ML estimates for real and hypothetical materials (not calculations)

Al4As3P in P-43m, vacancy-mediated Al self-diffusion, ion charge: 3, path: the easiest
functional: ML-HSE06 on a learned potential's paths
migration energy: 1.83 eV

MnTi gate on a-Al2O3, with 2 interfacial O atoms per nm²
functional: ML-r²SCAN
remark: a learned potential made the glass; this method failed a lab check
EWF: 3.74 eV

Si–GaSb0.125As0.875 heterointerface, (001) orientation, at the in-plane lattice constant of Si0.25Ge0.75
functional: ML-HSE06 + SOC
remark: this method failed a lab check
valence band offset (first layer relative to the second layer): -0.37 eV

LaZr2Al5 in Immm
functional: ML-r2SCAN, quasi-harmonic to first order
mean linear thermal expansion coefficient at room temperature from r2SCAN: 9.7 10⁻⁶/K

AlAs–Ga0.5625Al0.4375As heterointerface, (110) orientation, at the in-plane lattice constant of Al0.4375Ga0.5625As
functional: ML-HSE06 + SOC
remark: this method failed a lab check
valence band offset (first layer relative to the second layer): -0.33 eV

PrHfF7 in P21
functional: ML-r²SCAN
modulus of elasticity in shear: 26.8 GPa

Tl2UZr2Se6 in P21
functional: ML-r2SCAN+rVV10
modulus of elasticity in shear: 20.3 GPa

BaCo2H6 in Pmma
functional: ML-r²SCAN
ΔHf: -0.24 eV atom⁻¹

PdS2 monolayer on a Sn(101) electrode
functional: ML-r2SCAN+rVV10
unrelaxed work of adhesion: 0.43 J/m2

Y6Pt2Sn(001) slab in Immm
functional: ML-RPBE
oxygen adsorption energy calculated with the RPBE functional: -3.36 eV

BaNd2S4 in I-42d, N dopant on a S site
functional: an ML model of the study of a defect (r2SCAN+rVV10, against HSE06's band edges)
remark: further charges may be stable
defect formation energy at mid-gap under the most favorable growth conditions: 1.97 eV

bilayer Nb2CSe2
functional: ML-r2SCAN+rVV10
remark: this method failed a lab check
reversible work of separation per unit interface area: 0.386 J/m2

Y3Mo5N12(100) slab in Ia-3d
functional: ML-RPBE
nitrogen adsorption energy calculated with the RPBE functional: -0.09 eV

TaC on Ga2AsP(001)
functional: ML-r2SCAN with HSE06 band edges
remark: this method failed a lab check
ΦBn: 0.90 eV

amorphous 74La2O3·16Ta2O5·10Y2O3
functional: ML-r2SCAN+rVV10
remark: a learned potential made the glass
Young's modulus of elasticity: 85 GPa

Ge2SeS in P21/m, H in an interstitial position, in the growth that favours it most
functional: ML-r2SCAN+rVV10 with HSE06 band edges
remark: further charges may be stable
formation energy for EF in the middle of the band gap: 1.58 eV

amorphous Y46W31Nb23 oxide
functional: ML-r²SCAN
remark: a learned potential made the glass
static dielectric constant ε0: 16.0

Rb2ZnI4 in P21/m
functional: ML-r2SCAN+rVV10
hole effective mass mh*: 1.19 m_e

amorphous 75.8SiO2·13P2O5·11.2Li2O
functional: ML-r2SCAN+rVV10
remark: a learned potential made the glass
Young's modulus of elasticity: 59 GPa

NbSnHgSbO7 in P-3m1
functional: ML-HSE06+D3
ΔHf: -1.68 eV atom⁻¹

Ti7MoC8 in Fm-3m
functional: ML-r²SCAN
bulk modulus K: 281 GPa

Tc3Pb on amorphous ZrO2
functional: ML-r²SCAN
remark: a learned potential made the glass
unrelaxed W_sep: 0.45 J/m2

MnVTe2(001) slab in P-4m2
functional: ML-r²SCAN
surface energy σ: 0.06 J/m2

As in I41/amd
functional: ML-HSE
estimated band gap: 0.00 eV

V4CuO2 in Pmm2
functional: ML-r²SCAN
intraband plasma frequency: 2.08 eV

Ca4CoSn8 in Pmm2
functional: ML-r²SCAN
intraband plasma frequency: 3.65 eV

V2Te3 in C2/m, neutral Te vacancy, Te-rich
functional: ML-r2SCAN+rVV10
ΔEf: 2.11 eV

KLa2CuSe4(100) slab in Cmcm, from the bulk band edges
functional: ML-r2SCAN+rVV10
VBM depth below vacuum: 4.60 eV

N4H5LiO6 in P21
functional: ML-r2SCAN and r2SCAN+rVV10
optical dielectric constant: 2.45

Ibam SiS2(110) on F-43m GaAs(110)
functional: ML-r2SCAN+rVV10 with HSE06 band edges
valence band offset (film relative to the substrate): -1.93 eV

Ti3CO3 in C2/m
functional: ML-r2SCAN+rVV10
estimated band gap: 0.00 eV

Zr2V3W in R-3m
functional: ML-r²SCAN
bulk modulus K: 153 GPa